Crystal & Method & Remark & ε(0) \\
\hline
a-Zr$_{0.33}$Hf$_{0.26}$Al$_{0.22}$Ta$_{0.19}$O$_{1.985}$ & ML-DFT (r2SCAN) & a learned potential made the glass & 18.3 \\